rhombohedral Bi2Te2Se(0001)/hexagonal BaAgP(11-20) heterojunction by ML-r2SCAN+rVV10 with HSE06 band edges => valence band discontinuity ΔEv (positive if higher in the film) -1.0 eV
rhombohedral RbLaS2(10-14)/tetragonal InGaP2(100) [zincblende (110)] heterojunction by ML-r2SCAN+rVV10 with HSE06 band edges => valence band discontinuity ΔEv (positive if higher in the film) -1.3 eV
Fm-3m RbCl(110) on Fm-3m Ba2MgWO6(110) by ML-r2SCAN+rVV10 with HSE06 band edges => valence band discontinuity ΔEv (positive if higher in the film) -1.1 eV
tetragonal Ca4As2O(001)/cubic GaAs(110) heterojunction by ML-r2SCAN+rVV10 with HSE06 band edges => valence band discontinuity ΔEv (positive if higher in the film) -0.1 eV
orthorhombic CaSO4(001)/cubic AlP(110) heterojunction by ML-r2SCAN+rVV10 with HSE06 band edges => valence band discontinuity ΔEv (positive if higher in the film) -3.2 eV
Amm2 BaTiO3(010) on P63/m Si3N4(10-10) by ML-r2SCAN+rVV10 with HSE06 band edges => valence band discontinuity ΔEv (positive if higher in the film) -2.0 eV
orthorhombic Zn2SnO4(010) [spinel (110)]/rhombohedral Ba2BiSbO6(10-14) heterojunction by ML-r2SCAN+rVV10 with HSE06 band edges => valence band discontinuity ΔEv (positive if higher in the film) -1.3 eV
cubic K2S(110)/rhombohedral Al4C3(0001) heterojunction by ML-r2SCAN+rVV10 with HSE06 band edges => valence band discontinuity ΔEv (positive if higher in the film) -1.3 eV
orthorhombic PbZrO3(100)/cubic Rb2TeCl6(100) heterojunction, coincidence cell 2 by ML-r2SCAN+rVV10 with HSE06 band edges => valence band discontinuity ΔEv (positive if higher in the film) 0.7 eV
Fm-3m BaTe(100) on P21/c BaO2H2(10-1) by ML-r2SCAN+rVV10 with HSE06 band edges => valence band discontinuity ΔEv (positive if higher in the film) 2.7 eV
rhombohedral AlF3(01-12)/orthorhombic ThS2(001) heterojunction, coincidence cell 2 by ML-r2SCAN+rVV10 with HSE06 band edges => valence band discontinuity ΔEv (positive if higher in the film) -6.4 eV
cubic LiI(100)/tetragonal CdZnTe2(001) [zincblende (100)] heterojunction by ML-r2SCAN+rVV10 with HSE06 band edges => valence band discontinuity ΔEv (positive if higher in the film) -1.5 eV
C2/c Nb2O5(100) on Pnma Ca2Si(001) by ML-r2SCAN+rVV10 with HSE06 band edges => valence band discontinuity ΔEv (positive if higher in the film) -3.8 eV
cubic SrO(100)/cubic Be2C(111) heterojunction by ML-r2SCAN+rVV10 with HSE06 band edges => valence band discontinuity ΔEv (positive if higher in the film) -3.5 eV
monoclinic ZnV2O6(10-1)/tetragonal GdVO4(100) heterojunction by ML-r2SCAN+rVV10 with HSE06 band edges (remark: 4f levels left out) => valence band discontinuity ΔEv (positive if higher in the film) 0.2 eV
cubic KF(100)/orthorhombic Ag2GeS3(010) heterojunction by ML-r2SCAN+rVV10 with HSE06 band edges => valence band discontinuity ΔEv (positive if higher in the film) -2.9 eV